Chapter 3 focuses on Sr4MnMg3Ge4, with an ML-estimated maximum zone-centre phonon frequency of 288 cm⁻¹.
entry: Tm<sub>0.01</sub>Y<sub>0.99</sub>H<sub>1.92</sub> | ML-estimated highest phonon frequency | 1200 cm^-1